Q: What does ML-DFT (r2SCAN) give for the orthorhombic HfGeS3 (001) surface (space group No. 62)?
A: The surface energy is 0.1 J/m².

Q: What does ML-r2SCAN with HSE06 band edges give for a Mg monovacancy in orthorhombic Mg2ZnS3 (magnesium zinc sulfide) (space group No. 36) (growth conditions most conducive to defect formation) (remark: further charges may be stable)?
A: The formation energy with Fermi level in mid gap is 1.7 eV.